1. ZrGa/ZnSe(110): ML-r2SCAN interface energy -0.2 J m⁻²
2. BaZr0.5Ti0.5O3/Sr0.5Pb0.5SnO3 on PbSnO3(001): an ML model of a dielectric-dependent hybrid+SOC (remark: this method failed a lab check) conduction-band offset (Sr0.5Pb0.5SnO3 minus BaZr0.5Ti0.5O3) -0.4 eV
3. KY3Tl2ZnH6Cl8 (P-31c): ML-r2SCAN+rVV10 effective mass of electrons 1.3 m₀
4. Fe3Sr2O8 (P-1): ML-r2SCAN modulus of rigidity 43 GPa
5. CaFe2Sb2P6O24 (R-3): ML-r2SCAN+U (remark: without LO-TO splitting) top zone-centre optical mode 1264 cm-1
6. B0.37Mg0.35Zr0.28O1.465 glass: ML-r2SCAN+rVV10 (remark: a learned potential made the glass) gravimetric density 3.6 g/cc
7. B16N11Zr73 glass: ML-r2SCAN (remark: a learned potential made the glass) formation energy E_f -0.4 eV/atom
8. amorphous Co83B6Si7Y4: ML-r2SCAN (remark: a learned potential made the glass) gravimetric density 8.1 g/cc
9. CoMgSb6 (Pmmm): ML-r2SCAN+rVV10 estimated bandgap energy 0.0 eV
10. AuAg14Pd (Amm2), (011) surface plane: ML-RPBE hydrogen adsorption energy calculated with the RPBE functional 0.1 eV
11. ML PtTe2/PdBi2 interface: ML-r2SCAN+rVV10 with HSE06 band edges (remark: this method failed a lab check) electron injection barrier 0.5 eV
12. Zr(0001) on top of Al2O3(0001) (corundum type): ML-r2SCAN+rVV10 with HSE06 band edges electron injection barrier 3.9 eV
13. SbAsSe4 (P1): ML-r2SCAN+rVV10 effective mass of electrons 0.5 m₀
14. HgLi2GeTe4 (I-4): ML-HSE06 static dielectric constant 11
15. Ga5NaSe8 (P-42m): ML-r2SCAN effective mass of electrons 0.20 m₀
16. (Sc,Ca)O_x-inserted amorphous SiO2/HfO2 (inserted cations: 50% Sc, 50% Ca): ML-r2SCAN (remark: a learned potential made the glass; this method failed a lab check; the HfO2 is largely crystalline) threshold voltage shift -0.52 V